Machine-learning estimates

We ran ML-r2SCAN with HSE06 band edges on ErAu$_2$ in contact with ZnTe(110) (remark: this method failed a lab check; 4f levels left out) and found that its electron barrier is 0.9 eV. When the Y$_9$Sc$_3$Ru$_4$O$_4$(100) surface in Pm$\bar{3}$m, No. 221 is calculated with ML-r²SCAN, the surface energy is 1.1 J/m². We ran ML-r²SCAN on ScZnTa$_4$ in Cmmm, No. 65 and found that its plasma frequency is 4.3 eV. When the GaAs$_{0.625}$P$_{0.375}$/In$_{0.0625}$Al$_{0.5625}$Ga$_{0.375}$Sb heterojunction, strained to InP (001) is calculated with ML-HSE06+SOC (remark: this method failed a lab check), the hole barrier from the first layer into the second is -0.5 eV. When the Y$_2$Mo$_3$Ge$_4$(100) surface in P2$_1$/c, No. 14 is calculated with ML-r²SCAN, the work function is 4.1 eV. When Pt$_3$Si in contact with BeTe(110) is calculated with ML-r²SCAN, the interface energy is 0.7 J/m². When the Ca$_2$Pd$_{12}$Ge$_7$(12$\bar{3}$1) surface in P$\bar{6}$, No. 174 is calculated with an ML model of the study of adsorption in HSE06 (starting from r2SCAN's structures), the adsorption energy of OH by HSE06 is -0.7 eV. We ran ML-r²SCAN on a-FeZnTi (atomic ratio Fe:Zn:Ti = 64:23:13) (remark: a learned potential made the glass) and found that its density is 7.2 g/cm³. When La$_3$GaHf$_5$Se$_3$S$_{10}$ in C2/m, No. 12 is calculated with ML-GGA-PBEsol, the bulk modulus is 39 GPa. We ran an ML model of a dielectric-dependent hybrid+SOC on the SrHfO$_3$/AgNbO$_3$ heterojunction, strained to KTa$_{0.5}$Nb$_{0.5}$O$_3$ (001) (remark: this method failed a lab check) and found that its hole barrier from the first layer into the second is -1.2 eV. When Ba$_2$Tc$_2$Ti$_2$OCl$_2$ in I4/mmm, No. 139 is calculated with ML-HSE, the estimated band gap is 0.0 eV. We ran ML-r²SCAN on a neutral Ba vacancy defect ($\mathrm{Vac_{Ba}}$) in BaCu$_2$O$_4$ in I4$_1$/a, No. 88 (under barium-rich conditions) and found that its formation energy is 9.9 eV. When TaVTe2Cl6O2F8 in Pm is calculated with ML-r²SCAN, the estimated band gap is 3.1 eV. When Ta$_{14}$Si$_5$Ni$_{27}$ in I4/mmm, No. 139 is calculated with ML-r²SCAN, the estimated band gap is 0.0 eV. When the Mn$_2$Co$_2$GaGe(001) surface in P2/m, No. 10 is calculated with ML-RPBE, the adsorption energy of H by RPBE is -0.2 eV. When orthorhombic SrCaSn(001) on top of cubic PbSe(100) is calculated with ML-r2SCAN+rVV10 with HSE06 band edges, the valence offset (film less substrate) is 0.8 eV. When a neutral V vacancy in Fe3V4O13 in C2/c (V-rich) is calculated with ML-r²SCAN, the formation energy is 6.6 eV. We ran ML-r²SCAN on Li$_4$MnAlNi$_4$Ag$_{22}$ in I4/mmm, No. 139 and found that its plasma frequency is 5.2 eV. When SrZnPF in P$\bar{4}$2$_1$m, No. 113 is calculated with ML-r²SCAN, the mean lattice thermal conductivity with one isotope of each element at 300 K by the Boltzmann equation in r2SCAN is 6 W/(m K). We ran ML-r²SCAN on the HgGa$_4$P$_4$O(11$\bar{2}$0) surface in R3m, No. 160 (from the bulk band edges) and found that its ionization potential is 5.4 eV. When interstitial K ($\mathrm{K_{i}}$) diffusion in Fr$_2$KCl$_3$ in P$\bar{3}$m1, No. 164 (ion charge: 1, path: the easiest) is calculated with ML-r2SCAN+rVV10 on a learned potential's paths, the migration barrier is 0.3 eV. We ran ML-r2SCAN+U, with HSE06's ε∞ on MgSiO$_3$ in P$\bar{1}$, No. 2 and found that its static dielectric constant is 6.4. When LaZr3NiO4 in I4mm is calculated with ML-r2SCAN+rVV10, the shear modulus is 83 GPa. When C8H8BrNO2 in P21 is calculated with ML-r2SCAN+rVV10, the hole mass is 7 m_e. When VNi$_2$ in Immm, No. 71 is calculated with ML-GGA-PBEsol, the formation energy is -0.3 eV per atom. We ran ML-r2SCAN+U+rVV10 on K$_2$Sc$_4$AgAs$_2$Br$_6$Cl$_{12}$ in P$\bar{3}$1m, No. 162 and found that its mean electron effective mass is 10 electron masses. We ran ML-r²SCAN on the (012) surface of La3CsO6 in P2/m (from the bulk band edges) and found that its ionization potential is 4.3 eV. When amorphous Si$_{0.6}$Hf$_{0.4}$O$_{1.45}$N$_{0.36}$ on single-layer WS$_2$ is calculated with ML-r2SCAN with hybrid band edges (remark: a learned potential made the glass; this method failed a lab check), the electron barrier is 1.9 eV. We ran ML-r²SCAN on MgSb$_2$O$_6$ in C2/m, No. 12 and found that its mean electron effective mass is 0.3 electron masses. We ran an ML model of a dielectric-dependent hybrid+SOC on the La$_{0.5}$Bi$_{0.5}$InO$_3$/AgTaO$_3$ heterojunction, strained to SrTiO$_3$ (001) (remark: this method failed a lab check) and found that its electron barrier from the first layer into the second is -0.9 eV. We ran ML-r²SCAN on Zn2Be3Si5N10 in P-1 and found that its hole mass is 1.8 m_e. We ran ML-r2SCAN+rVV10 with HSE06 band edges on Cd(0001) deposited on YOF(0001) (rhombohedral oxyfluoride type) and found that its electron barrier is 2.7 eV.